compound; space group; functional; remark; result
CaAg₂F₈; P4/mcc; ML-r2SCAN; -; K_0 35.9 GPa
amorphous Sc₀.₆₃Si₀.₂₉Ti₀.₀₈O₁.₁₆N₀.₃₅; -; an ML model of a learned potential; -; mass density 3.54 g/cm3
SiGe(100)–Hf₃Ge₂ interface; -; ML-r²SCAN with HSE06 band edges; this method failed a lab check; electron Schottky barrier 0.53 eV
Tl on AlSb(001); -; ML-r2SCAN; -; areal energy density of the interface 0.54 J m-2